# Learned estimates of DFT results for materials that may not exist

Task: estimate the ML-r2SCAN result for In2Rh3Al (P6_3/mmc).
Answer: ε″ (interband, 1 eV) 34

Q: What does ML-r2SCAN give for Ba4Ni3C5 (C2/m)?
A: The ε″ (interband, 1 eV) is 11.

Task: estimate the ML-r2SCAN result for TaNi2Au (P4/mmm).
Answer: ε″ (interband, 1 eV) 32

Q: What does ML-r2SCAN give for Mn2Co2Ni2PdGa (P-4m2)?
A: The ε″ (interband, 1 eV) is 13.

Q: What does ML-r2SCAN give for ZnIrSn4 (P4/mmm)?
A: The ε″ (interband, 1 eV) is 43.

Task: estimate the ML-r2SCAN result for YRu2AlHf (Cmcm).
Answer: ε″ (interband, 1 eV) 35

Task: estimate the ML-r2SCAN result for Y2Ni12P7 (P-6).
Answer: ε″ (interband, 1 eV) 37

Task: estimate the ML-r2SCAN result for RuNi4Pd (P4/mmm).
Answer: ε″ (interband, 1 eV) 66

Q: What does ML-r2SCAN give for MgNi3B2 (P6_422)?
A: The ε″ (interband, 1 eV) is 43.

Q: What does ML-r2SCAN give for Ba3SrPd8 (R3m)?
A: The ε″ (interband, 1 eV) is 17.

Q: What does ML-r2SCAN+rVV10 give for Ir3CuSb8 (R-3)?
A: The ε″ (interband, 1 eV) is 16.

Task: estimate the ML-r2SCAN result for MgZn2Ga3 (Cmmm).
Answer: ε″ (interband, 1 eV) 47